ML-r2SCAN+rVV10 gives the Ti2CCl2/WSi2N4 monolayer junction an unrelaxed separation energy per unit area of 0.29 J m-2.
ML-DFT (r2SCAN) gives the hexagonal Ga3AgY2(10-10) surface (space group P6_3/mmc, no. 194) a work function of 3.32 eV.
ML-r2SCAN+rVV10 with HSE06 band edges predicts that cubic ZnAl2O4(110) on a t-ZrO2(101) substrate has a valence-band offset (ZnAl2O4 minus ZrO2) of 0.25 eV.
ML-DFT (r2SCAN) gives Sr5MgZn2 (space group I4/mcm) a formation energy from the elements of -0.10 eV per atom.